These calculated values have been blurred a little, so none is exact

| formula | space group | case | method | remark | result |
|---|---|---|---|---|---|
| monoclinic HfO2 | P21/c | Ca on Hf's site next to Sn on Hf's site | approximate HSE06 | the host may rearrange around Ca_Hf–Sn_Hf(0); the host may rearrange around Ca_Hf(0) | binding energy of the neutral pair 0.17 eV |
| monoclinic ZrO2 | - | interstitial O as a nearest neighbour of an interstitial O atom | approximate HSE06 | O_i–O_i(0) is lower with its parts further apart | binding energy (positive if they attract) (between neutral defects) 0.02 eV |